Estimates for ideal, clean interfaces

oP₁₀-CrB₄ (001) on top of hexagonal Ni₃N (0001); surrogate r2SCAN+rVV10; W_sep 5.2 J/m2
R-3m MgB9N(0001) on R-3 La4Ti3O12(0001); surrogate r2SCAN+rVV10; W_sep 1.2 J/m2